# Properties predicted by machine learning for materials that may not exist (not calculations)

[ML-HSE06 with spin–orbit coupling] Si1−xGex (x = 0.78125)–Si0.46875Ge0.5Sn0.03125 heterointerface (substrate: Ge(110)): predicted Eg(Si0.21875Ge0.78125) = 0.85 eV